{"compound": "a-Ge16Te18Se66", "method": "an ML model of a learned potential", "ρ [g/cm³]": 4.38}